At the ML-r²SCAN+rVV10 level, monoclinic RbNaPS$_{3}$ in C2/m shows a m$_{h}$ of 1.9 mₑ.
At the ML model of a dielectric-dependent hybrid + SOC level, BaTiO3/AgTa0.25Sb0.75O3 on YInO3(001) (remark: this method failed a lab check) shows a valence-band edge of the first layer above that of the second layer of -0.2 eV.
At the ML-DFT (r2SCAN) level, rhombohedral NaOsO$_{3}$ in R$\bar{3}$c shows an electron band mass of 0.7 mₑ.
According to ML-r²SCAN+U, a neutral Nb vacancy in Ba9Mn2Nb4Re3O27 in Fm-3m (Nb-rich) has a formation energy E$_{f}$ of 4.6 eV.
According to ML-r²SCAN+rVV10, monolayer BiOBr on Al(110) has an unrelaxed interfacial cleavage energy of 0.3 J/m2.
According to ML-r²SCAN+rVV10, non-crystalline Ca$_{45}$Hf$_{45}$O$_{10}$ (2.595 g/cm3) (remark: a learned potential made the glass) has a formation energy E$_{f}$ of -0.1 eV per atom.
According to ML-DFT (r2SCAN), RhSc4 in P3121 has a bulk resistivity at room temperature of 219 μΩ·cm.
According to ML-r²SCAN with HSE06 band edges, the SrVO$_{3}$/O-terminated diamond(111) contact (remark: this method failed a lab check) has an electron Schottky barrier of 3.5 eV.